ML estimates for known or invented materials (not first-principles results).

Within ML-r2SCAN, monoclinic Ca2 Ge5 N8 [#9] (at T = 300 K) is found to have a 50% thermal conductivity accumulation frequency of 55.4 cm-1.
Within ML-r2SCAN, monoclinic As1 Li1 S3 Sr1 [#14] (at T = 300 K) is found to have a 50% thermal conductivity accumulation frequency of 40.0 cm-1.
orthorhombic Nb1 Rb3 S4 [#62] (at T = 300 K) was studied in ML-r2SCAN+rVV10, where its 50% thermal conductivity accumulation frequency equals 25.9 cm-1.
monoclinic Ca3 Fe2 O8 Ti1 [#4] (at T = 300 K) was studied in ML-r2SCAN+U, where its 50% thermal conductivity accumulation frequency equals 67.1 cm-1.
Within ML-r2SCAN+U, monoclinic Mg1 Mn1 O6 Sn2 [#15] (at T = 300 K) is found to have a 50% thermal conductivity accumulation frequency of 58.5 cm-1.
Within ML-r2SCAN, monoclinic Cs3 K2 Np1 O6 [#12] (at T = 300 K) is found to have a 50% thermal conductivity accumulation frequency of 41.9 cm-1.
Within ML-r2SCAN, Mg2Re2Te5 [R-3m] (at 300 K) is found to have a 50% thermal conductivity accumulation frequency of 32.1 cm-1.
Within ML-r2SCAN, tetragonal B1 N3 Sr3 [#123] (at T = 300 K) is found to have a 50% thermal conductivity accumulation frequency of 77.3 cm-1.
Within ML-r2SCAN, tetragonal At2 Co1 [#136] (at T = 300 K) is found to have a 50% thermal conductivity accumulation frequency of 28.4 cm-1.
Within ML-r2SCAN+rVV10, rhombohedral Li2 Sn2 Te3 [#166] (at T = 300 K) is found to have a 50% thermal conductivity accumulation frequency of 40.4 cm-1.
Within ML-r2SCAN, Hf(P2S6)2 [I41/a] (at 300 K) is found to have a 50% thermal conductivity accumulation frequency of 30.3 cm-1.
Within ML-r2SCAN+rVV10, tetragonal GeS (germanium(II) sulfide) [#87] (at T = 300 K) is found to have a 50% thermal conductivity accumulation frequency of 37.6 cm-1.
Within ML-r2SCAN+rVV10, orthorhombic Ba1 Se4 Tm2 [#62] (at T = 300 K) is found to have a 50% thermal conductivity accumulation frequency of 39.7 cm-1.
Within ML-r2SCAN, orthorhombic PuO₂ (plutonium(IV) oxide) [#62] (at T = 300 K) is found to have a 50% thermal conductivity accumulation frequency of 64.0 cm-1.
Within ML-r2SCAN, Ca7CuPt2O12 [C2] (at 300 K) is found to have a 50% thermal conductivity accumulation frequency of 58.9 cm-1.
Within ML-r2SCAN, Bi2CdSiO6 [Pbcn] (at 300 K) is found to have a 50% thermal conductivity accumulation frequency of 49.0 cm-1.
monoclinic Ag2 Cr2 S6 Sn1 [#12] (at T = 300 K) was studied in ML-r2SCAN, where its 50% thermal conductivity accumulation frequency equals 57.8 cm-1.
Within ML-r2SCAN+U, orthorhombic CuUO₄ (copper(II) uranate) [#74] (at T = 300 K) is found to have a 50% thermal conductivity accumulation frequency of 60.7 cm-1.
Within ML-r2SCAN+rVV10, Na2ZnGeS4 [I-4] (at 300 K) is found to have a 50% thermal conductivity accumulation frequency of 38.8 cm-1.
orthorhombic C1 Cs4 N3 O8 [#55] (at T = 300 K) was studied in ML-r2SCAN, where its 50% thermal conductivity accumulation frequency equals 25.8 cm-1.
triclinic Ca2 I2 O4 Pb1 Si1 [#2] (at T = 300 K) was studied in ML-r2SCAN, where its 50% thermal conductivity accumulation frequency equals 32.8 cm-1.
triclinic Br5 Li1 Rb4 [#2] (at T = 300 K) was studied in ML-r2SCAN+rVV10, where its 50% thermal conductivity accumulation frequency equals 23.1 cm-1.
Within ML-r2SCAN+U+rVV10, triclinic F8 Ga1 In2 Ti1 [#2] (at T = 300 K) is found to have a 50% thermal conductivity accumulation frequency of 60.5 cm-1.
monoclinic Hf2 Ni1 S4 [#8] (at T = 300 K) was studied in ML-r2SCAN, where its 50% thermal conductivity accumulation frequency equals 44.5 cm-1.